1. C13H6F5NO2 (space group P-1): ML-r2SCAN meta-GGA high-frequency dielectric constant ε∞ (r2SCAN) 2.8
2. CdS1−xSex (x = 0.5625)/AlSb, (001) orientation, at the in-plane lattice constant of InAs: ML-HSE06 + spin-orbit coupling (remark: this method failed a lab check) conduction band offset of the second layer with respect to the first layer 1.2 eV
3. CaLaCoN2 (space group Pnma): ML-r2SCAN meta-GGA static relative permittivity 28
4. amorphous As20S80: ML-r2SCAN+D3 (remark: a learned potential made the glass) predicted Eg (without band tails) 2.2 eV
5. Y2RuCr3Si4 (space group P-4m2): ML-r2SCAN meta-GGA enthalpy of formation -0.6 eV per atom
6. (103) SrAg7Sn2 surface (space group P-42m): ML-RPBE energy of adsorption of CO (GGA-RPBE) -0.4 eV
7. luzonite-type InGa3As4, Sn incorporated on the In sublattice (Sn_In), growth conditions giving the lowest defect formation energy: ML-r2SCAN+rVV10 with HSE06 band edges (remark: further charges may be stable) defect formation energy E^f for a mid-gap Fermi level -0.1 eV
8. (101) TeIr2Sn2 surface (space group I4/mmm): ML-r2SCAN meta-GGA work function 4.6 eV
9. amorphous zinc gallium aluminum oxide (Zn0.69Ga0.24Al0.07O1.155): ML-r2SCAN+rVV10 (remark: a learned potential made the glass) Young's modulus E 94 GPa
10. NiRh3Ga2 (space group P-3m1): ML-r2SCAN meta-GGA shear elastic modulus 90 GPa
11. Ta2Si on top of ZnO (000-1): ML-r2SCAN meta-GGA interfacial energy σ -1.0 J/m2
12. solid solution of nitrogen in tungsten at a temperature of 550 K: ML-r2SCAN meta-GGA free energy of solute segregation to grain boundaries -2.9 eV
13. (112) Ba4GaAl5MoO16 surface (space group I-4m2): ML-r2SCAN meta-GGA valence band maximum below the vacuum level 4.8 eV
14. (100) C2H20CuLi2N6O22P6 surface (space group P-1), from the bulk band edges: ML-HSE06 hybrid DFT valence band maximum below the vacuum level 7.7 eV
15. TiNb2ON2 (space group P63/mmc): ML-r2SCAN meta-GGA B0 291 GPa
16. magnesium boron nitride (Mg3BN3) (space group P4/mmm), (112)-oriented surface, from the bulk band edges: ML-HSE06 hybrid DFT valence band maximum below the vacuum level 3.6 eV